trigonal Ge2Sb2Te5 (0001) deposited on tetragonal InGaP2 (112) [zincblende (110)] | ML-r²SCAN+rVV10 with HSE06 band edges | valence offset (film less substrate) 0.44 eV
cubic MgSe2 (100) deposited on orthorhombic SrSi6N8 (100) | ML-r²SCAN+rVV10 with HSE06 band edges | valence offset (film less substrate) 1.41 eV
cubic BAs (110) deposited on cubic AgCl (110) | ML-r²SCAN+rVV10 with HSE06 band edges | valence offset (film less substrate) 1.57 eV
rhombohedral CaCN2 (11-20) deposited on orthorhombic PbZrO3 (100) | ML-r²SCAN+rVV10 with HSE06 band edges | valence offset (film less substrate) -0.07 eV